Neural-network predictions (not simulated directly)

crystal	space group	functional	bulk modulus of elasticity [GPa]
Ca1 Ge1 O13 Sr5 Zr4	Im-3	ML-r2SCAN	115
Cl1 H14 N10 O6 Sm1 Sr7	P-1	ML-r²SCAN+rVV10	42
ZrTiNP	P63mc	ML-r2SCAN	195
Sc<sub>2</sub>Zr<sub>2</sub>GaSb (scandium zirconium gallium antimonide)	I4mm	ML-r2SCAN	89